# Neural-network predictions for real and hypothetical materials

Crystal; Symmetry; Case; Functional; Remark; Transition level above valence band (0/-1) [eV]
gittinsite (CaZrSi₂O₇); -; substitutional Li on the Ca site; ML-r2SCAN with HSE06 band edges; further charges may be stable; 1.5
triclinic C₁₇H₁₇FO₂; P1̄, No. 2; substitutional S on the F site; ML-r2SCAN with HSE06 band edges; further charges may be stable; 2.8
Cu2Al2TeSe3; C2; N on Se's site; ML-HSE06; further charges may be stable; 0.1
Ga2Te3; Cc; Sn on Ga's site; ML-DD-RSH-CAM; further charges may be stable; 1.0
orthorhombic NaAgSiF₆; P2₁2₁2₁, No. 19; missing F atom; ML-DD-RSH-CAM; further charges may be stable; 6.8
orthorhombic Cd₂ZnTe₂Se; Cmc2₁, No. 36; substitutional F on the Te site; ML-HSE06; further charges may be stable; 1.3
trigonal Be₃WN₄; P3̄m1, No. 164; N-on-Be antisite defect; ML-r2SCAN with HSE06 band edges; further charges may be stable; 1.8
orthorhombic SrLi₂SnSe₄; I222, No. 23; missing Li atom; ML-r2SCAN+rVV10 with HSE06 band edges; further charges may be stable; 0.4
hexagonal Sr₅Zn₄P₄₄; P6/mmm, No. 191; missing P atom; ML-r2SCAN with HSE06 band edges; further charges may be stable; 1.1
triclinic TcP₁₀; P1̄, No. 2; substitutional Ge on the P site; ML-r2SCAN+rVV10 with HSE06 band edges; further charges may be stable; 0.4
hexagonal MgMoN₂; P6₃/mmc, No. 194; substitutional Li on the Mg site; ML-HSE06; further charges may be stable; 0.0
cubic NbRhCuGa; F4̄3m, No. 216; interstitial Rh; ML-r2SCAN with HSE06 band edges; further charges may be stable; 0.5
monoclinic Sr₂CaGa₂P₄; C2/m, No. 12; substitutional C on the P site; ML-HSE06; further charges may be stable; 0.0
tetragonal BeCdSi₃SnAs₄; I4̄2d, No. 122; interstitial As; ML-HSE06; further charges may be stable; 0.7
EuTe3; P-421m; Ir on Te's site; ML-HSE06; further charges may be stable; 0.6
orthorhombic ordered MgSn₀.₅Ge₀.₅N₂; Pmn2₁, No. 31; substitutional Zn on the Ge site; ML-r2SCAN with HSE06 band edges; further charges may be stable; 1.1
monoclinic Mg₂ZnS₃; Cc, No. 9; substitutional Al on the Mg site; ML-r2SCAN with HSE06 band edges; further charges may be stable; 3.9
Ca2SiSe4; Pnma; Si on Se's site; ML-r2SCAN with HSE06 band edges; further charges may be stable; 2.4
monoclinic GeAs; C2/m, No. 12; missing Ge atom; ML-r2SCAN+rVV10 with HSE06 band edges; further charges may be stable; 0.4
cubic GaSb; F4̄3m, No. 216; substitutional Si on the Sb site; ML-HSE06; further charges may be stable; 0.0
cubic SnOS; P2₁3, No. 198; substitutional Zn on the Sn site; ML-HSE06; further charges may be stable; 0.7
monoclinic Sr₆Y₂Al₄O₁₅; C2, No. 5; substitutional Mg on the Y site; ML-HSE06; further charges may be stable; 0.9
rhombohedral HgGa₄Sb₄Te; R3m, No. 160; substitutional C on the Sb site; ML-r2SCAN+rVV10 with HSE06 band edges; further charges may be stable; 0.0
trigonal Ca₃Al₃NbSi₂O₁₄; P321, No. 150; substitutional Fe on the Nb site; ML-r2SCAN with HSE06 band edges; further charges may be stable; 2.2